Q: What does ML-r2SCAN give for a neutral missing O atom (V_O) in C7H14Cl2O3 (space group Pmn21) (in the oxygen-rich limit)?
A: The formation enthalpy is 2.6 eV.

Q: What does ML-r2SCAN give for La3O4Te (space group P4/mmm)?
A: The enthalpy of formation is -3.3 eV atom⁻¹.

Task: estimate the ML-r2SCAN result for Cu at infinite dilution in Re (space group P63/mmc).
Answer: ΔH_sol (elemental solute reference) 0.7 eV

Task: estimate the ML-r2SCAN result for the (11-4) surface of La5AlSi2O13 (space group Pm).
Answer: E_vac − E_VBM 5.7 eV